Task: estimate the ML-DFT (r2SCAN) result for Mg4IrPt3 [P4/mmm].
Answer: reflectance (450 nm) 62.2 %

Q: What does ML-DFT (r2SCAN) give for Ba3Ni2Te7 [R-3m]?
A: The reflectance (450 nm) is 29.1 %.

Task: estimate the ML-DFT (r2SCAN) result for LaCu4Al [Cmmm].
Answer: reflectance (450 nm) 44.1 %

Q: What does ML-DFT (r2SCAN) give for BaRhZn2Mg [P4/mmm]?
A: The reflectance (450 nm) is 39.7 %.

Task: estimate the ML-DFT (r2SCAN) result for Au6As2Cd [Fddd].
Answer: reflectance (450 nm) 55.4 %

Q: What does ML-DFT (r2SCAN) give for Ta5RuRh4 [P4/mmm]?
A: The reflectance (450 nm) is 57.1 %.

Task: estimate the ML-DFT (r2SCAN) result for Pd2Cu2Ca2Ni [C2/m].
Answer: reflectance (450 nm) 51.1 %

Task: estimate the ML-DFT (r2SCAN) result for Ti2MgIr3 [Cmmm].
Answer: reflectance (450 nm) 52.9 %

Task: estimate the ML-DFT (r2SCAN) result for ScMgPt4Si2 [Amm2].
Answer: reflectance (450 nm) 47.6 %

Q: What does ML-DFT (r2SCAN) give for TiPtIr2 [Pnnm]?
A: The reflectance (450 nm) is 65.8 %.

Q: What does ML-DFT (r2SCAN) give for Hf5Al3Tc4 [P4/mbm]?
A: The reflectance (450 nm) is 51.6 %.

Q: What does ML-DFT (r2SCAN) give for BaPt2Cu3 [P6/mmm]?
A: The reflectance (450 nm) is 48.1 %.

Q: What does ML-DFT (r2SCAN) give for Pd5Ag [P4/mmm]?
A: The reflectance (450 nm) is 62.4 %.

Q: What does ML-DFT (r2SCAN) give for Sr2Cu30Si2Pd2Pb [C2]?
A: The reflectance (450 nm) is 57.0 %.

Q: What does ML-DFT (r2SCAN) give for Sc3Rh3Ge2B [P-62m]?
A: The reflectance (450 nm) is 44.3 %.

Q: What does ML-DFT (r2SCAN) give for Ba2In2Ge [C2/m]?
A: The reflectance (450 nm) is 44.5 %.